Estimates, from a fitted model

Columns: ML-estimated elastic constant C11 [GPa]; ML-estimated Young modulus [GPa]
ORe$_{4}$Si$_{12}$ | 350 345
Cd$_{2}$Si | 110 83
Tb0.8Tm0.2 | 70 59
Fe$_{0.943}$O$_{0.3}$S$_{0.7}$ | 120 85
NbB$_{12}$ | 470 471
Dy$_{2}$FeAl$_{4}$Pb$_{2}$ | 140 102
ordered K$_{1.5}$Na$_{0.5}$CrS$_{4}$ | 33 21.1
ordered Cs$_{0.5}$Rb$_{0.5}$I | 25 15.4
F$_{2}$ | 6.3 8.9
NaBr0.94O0.06 | 40 29.3
Co$_{54}$Mn$_{23}$In$_{23}$ | 190 163
Zr$_{0.26}$V$_{0.74}$ | 160 73
Ba$_{0.29}$La$_{1.71}$CuO$_{4}$ (I4/mmm, tetragonal) | 250 181
MnRu$_{4}$Sb$_{12}$ | 170 132
NaCdF$_{3}$ | 120 58
ordered In$_{0.2}$Al$_{0.8}$As | 110 97
AlCu2Ni | 170 155
Sc$_{0.2}$Zr$_{0.4}$F$_{3.8}$ | 29 26.3
Ta$_{0.5}$Mo$_{0.5}$ | 380 229
Ga$_{2}$FeB | 270 219
KTmZnH6 | 72 60
MnSi$_{2}$ | 330 291
Ag0.97Au0.03 | 130 86
SrCuSiSnO$_{6}$ | 190 127